Rough figures, taken from calculations and perturbed at random

Q: What does approximate HSE06 give for an extra H atom between lattice sites and the Al_Si substitutional defect on neighbouring sites in c-Si?
A: The neutral-state association energy is 1.56 eV.

Task: estimate the approximate HSE06 result for Cu on Zn's site next to S on O's site in zincite (ZnO) (remark: Cu_Zn–S_O can rearrange into a lower defect).
Answer: binding energy of the pair in charge state 0 0.24 eV

Task: estimate the approximate HSE06 result for a single F interstitial adjacent to a single Si atom replacing Ga in wurtzite GaN (space group P63mc) (remark: Si_Ga–F_i(+2) can rearrange into a lower defect; F_i can rearrange into a lower defect).
Answer: binding energy (positive if they attract) (Si_Ga(+1) + F_i(+1) → Si_Ga–F_i(+2)) -0.48 eV

Q: What does approximate HSE06 give for K on the Sn sublattice and the Y_Sn substitutional defect side by side in α-SnO (space group P4/nmm)?
A: The equilibrium binding energy at mid-gap is 0.26 eV.

Q: What does approximate HSE06 give for the Si_Hf substitutional defect adjacent to the Ti_Hf substitutional defect in hafnon, HfSiO4 (remark: the host may rearrange around Si_Hf–Ti_Hf(+2); the host may rearrange around Si_Hf(+2))?
A: The pair binding energy at total charge +2 is 0.31 eV.

Task: estimate the approximate HSE06 result for Al in place of one Si atom paired with an extra, interstitial C atom in 4H-SiC (space group P63mc).
Answer: association energy for Al_Si(-1) + C_i(0) → Al_Si–C_i(-1) 0.19 eV

Task: estimate the approximate HSE06 result for Ga on As's site next to Zn on Ga's site in zinc-blende GaAs (space group F-43m).
Answer: charge-neutral pair binding energy 0.85 eV

Q: What does approximate HSE06 give for the Mg_Hf-Sc_Hf pair in polar orthorhombic HfO2 (remark: the host may rearrange around Mg_Hf–Sc_Hf(+1); the host may rearrange around Mg_Hf(+1))?
A: The binding energy (positive if they attract) (Mg_Hf(+1) + Sc_Hf(0) → Mg_Hf–Sc_Hf(+1)) is 0.69 eV.

Q: What does approximate HSE06 give for Fe on the Ga site next to N in place of one O atom in monoclinic Ga2O3 (remark: the host may rearrange around Fe_Ga–N_O(+4); Fe_Ga–N_O(+4) may not be converged)?
A: The binding energy (positive if they attract) (Fe_Ga(0) + N_O(+4) → Fe_Ga–N_O(+4)) is -0.94 eV.

Task: estimate the approximate HSE06 result for a complex of a phosphorus atom occupying a silicon site and tin on the silicon site in α-quartz SiO2 (remark: the host may rearrange around P_Si–Sn_Si(-1)).
Answer: fixed-charge binding energy (q = -1) 2.17 eV

Q: What does approximate HSE06 give for a single La atom replacing Hf immediately neighbouring Sc on the Hf sublattice in Hf0.5Zr0.5O2 in hafnia's polar orthorhombic form, with Hf and Zr in alternate (001) planes?
A: The defect-pair binding energy for La_Hf(-1) + Sc_Hf(-1) → La_Hf–Sc_Hf(-2) is 0 eV.

Q: What does approximate HSE06 give for the 1NN complex of one N atom in an interstitial position with the Ga_Al substitutional defect in wurtzite AlN?
A: The binding energy (positive if they attract) (Fermi level at the conduction band's bottom) is -0.23 eV.

Q: What does approximate HSE06 give for a single As vacancy and Si at a site normally held by In side by side in In0.5Ga0.5As, with In and Ga in alternate (001) planes (the real alloy is mostly random)?
A: The binding energy associated with Si_In(+1) + v_As(+1) → Si_In–v_As(+2) is -0.62 eV.

Task: estimate the approximate HSE06 result for Be on B's site next to a vacancy of B in cubic BAs (space group F-43m).
Answer: energy released by the reaction Be_B(-1) + v_B(0) + h⁺ → Be_B–v_B(0) 1.05 eV

Q: What does approximate HSE06 give for a F interstitial paired with a F_i interstitial in fluorite CaF2?
A: The binding energy of the neutral pair is -0.03 eV.

Q: What does approximate HSE06 give for the N_O-H_i complex in quartz-type GeO2?
A: The neutral-state association energy is 4.17 eV.

Q: What does approximate HSE06 give for the nearest-neighbour configuration of the Al monovacancy and the Hf-on-Al substitution in theta-Al2O3?
A: The binding energy (attraction positive) for Hf_Al(+1) + v_Al(-1) → Hf_Al–v_Al(0) is 0.53 eV.

Task: estimate the approximate HSE06 result for a complex of a B_Mg substitution and a Ga atom occupying a Mg site in rock-salt MgO.
Answer: binding energy (positive if they attract) (between neutral defects) 1.5 eV

Task: estimate the approximate HSE06 result for interstitial H next to interstitial H in β-Si3N4 (space group P63/m).
Answer: association energy for H_i(+1) + H_i(+1) → H_i–H_i(+2) -0.88 eV

Task: estimate the approximate HSE06 result for the nearest-neighbour configuration of Cl occupying one S site and a vacant S site in zinc-blende ZnS.
Answer: binding energy for Cl_S(+1) + v_S(0) → Cl_S–v_S(+1) 0.48 eV

Task: estimate the approximate HSE06 result for the Mg_C-Sn_C complex in C (space group Fd-3m).
Answer: neutral-state association energy 5.09 eV

Q: What does approximate HSE06 give for Mg occupying one Al site paired with F occupying one O site at nearest-neighbour distance in rhombohedral LaAlO3?
A: The binding energy of the pair in charge state 0 is -0.23 eV.

Task: estimate the approximate HSE06 result for a complex of substitutional Zn on the In sublattice and Zn substituting for In in zinc-blende InP (remark: the host may rearrange around Zn_In–Zn_In(0)).
Answer: binding energy (positive if they attract) (Fermi level at the valence band's top) -0.01 eV

Q: What does approximate HSE06 give for the nearest-neighbour configuration of Si at a site normally held by Y and the Zr-on-Y substitution in cubic Y2O3?
A: The binding energy (positive if they attract) (between neutral defects) is 0.99 eV.

Task: estimate the approximate HSE06 result for one Si atom in place of a host Ga atom with a single Sn atom replacing Ga as its nearest neighbour in crystalline InGaZnO4, with Ga and Zn ordered in rows.
Answer: fixed-charge binding energy for Si_Ga(+1) + Sn_Ga(+1) → Si_Ga–Sn_Ga(+2) -0.02 eV

Q: What does approximate HSE06 give for the 1NN complex of a single N atom replacing O with the O monovacancy in bixbyite Sc2O3?
A: The charge-conserving binding energy for N_O(0) + v_O(+2) → N_O–v_O(+2) is 0.41 eV.

Task: estimate the approximate HSE06 result for a complex of C substituting for Ge and P in place of one Ge atom in germanium.
Answer: association energy for C_Ge(0) + P_Ge(+1) + e⁻ → C_Ge–P_Ge(0) 0.22 eV

Task: estimate the approximate HSE06 result for Sr on La's site next to a vacancy of O in hexagonal La2O3 (space group P-3m1).
Answer: neutral-state association energy 3.94 eV

Task: estimate the approximate HSE06 result for Li on the Zn sublattice next to a vacancy on the Zn sublattice in zinc-blende ZnSe (remark: Li_Zn–v_Zn can rearrange into a lower defect).
Answer: charge-neutral pair binding energy 1.13 eV

Task: estimate the approximate HSE06 result for Sn on In's site next to Sn on In's site in bixbyite In2O3.
Answer: pair binding energy for a Fermi level at the conduction band's bottom -0.6 eV

Q: What does approximate HSE06 give for Ta on Sn's site next to a vacancy of Sn in rutile SnO2 (remark: Ta_Sn–v_Sn(+2) can rearrange into a lower defect; the host may rearrange around Ta_Sn–v_Sn(+2); a lower state of Ta_Sn–v_Sn(+2) may be missing; Ta_Sn–v_Sn can rearrange into a lower defect; v_Sn(0) can rearrange into a lower defect; the host may rearrange around v_Sn(0); v_Sn can rearrange into a lower defect)?
A: The complex binding energy for total charge +2 is 2.87 eV.